# Machine-learning estimates for known or invented materials (not calculations)

ML-HSE06 hybrid DFT run on NbLu3O6 (space group No. 6) finished: predicted band gap = 1.74 eV
ML-r2SCAN meta-GGA run on melt-quenched amorphous B9Co6Si60Ta25 (remark: a learned potential made the glass; the modulus is about 15% above a fully relaxed glass's) finished: Young's modulus = 159 GPa